# Output of a DFT surrogate for possibly hypothetical materials

Q: What does ML-r²SCAN+rVV10 with HSE06 band edges give for the RhTe2–ML PbI2 interface (remark: this method failed a lab check)?
A: The n-SBH is 0.78 eV.

Q: What does ML-HSE06 + spin-orbit coupling give for the junction between Zn0.125Mg0.875Se0.875Te0.125 and ZnCdSe (Zn fraction 0.5), pseudomorphic on InP(001) (remark: this method failed a lab check)?
A: The conduction band lineup (Zn0.5Cd0.5Se measured from Zn0.125Mg0.875Se0.875Te0.125) is -0.83 eV.

Q: What does ML-r²SCAN+D3 give for glassy As30Sb12Se58 (remark: a learned potential made the glass)?
A: The predicted E_gap (excl. tail states) is 1.61 eV.

Task: estimate the ML-DFT-r2SCAN result for a neutral P vacancy in Mn12Y6LaBa3P16 (P-4, no. 81) (P-rich).
Answer: defect formation enthalpy ΔHf 3.04 eV

Q: What does ML-r²SCAN+rVV10 give for a Ru(0001)/V-ended V3Si(001) (A15 structure) stack (remark: this method failed a lab check)?
A: The work of separation is 5.06 J/m^2.

Q: What does ML-DFT-HSE06 give for Mg at the Li position in TaLi7O6 (R3, no. 146) (remark: further charges may be stable)?
A: The transition level ε(+1/0) measured from the VBM is 5.06 eV.

Q: What does ML-DFT-r2SCAN give for the (100) surface of Ni6SeSi (Fm-3m)?
A: The surface formation energy is 1.61 J/m^2.

Task: estimate the ML-r²SCAN+rVV10 result for an Al3Sc(111)/LaAlO3(10−14) (rhombohedral perovskite structure) stack (remark: this method failed a lab check).
Answer: work of separation 1.27 J/m^2

Q: What does ML-DFT-r2SCAN give for the (100) surface of VRhSi (Pnma)?
A: The surface formation energy is 2.44 J/m^2.

Task: estimate the ML-r²SCAN+rVV10 result for SiGe3S8 (P42/nmc, no. 137).
Answer: elastic shear modulus 19.0 GPa

Q: What does ML-r²SCAN+rVV10 give for the TaS2–ML Bi2Te3 interface?
A: The rigid work of separation is 0.29 J/m^2.

Task: estimate the ML-DFT-r2SCAN result for Fe9Ag2GeAs3 (R-3m).
Answer: elastic shear modulus 34.8 GPa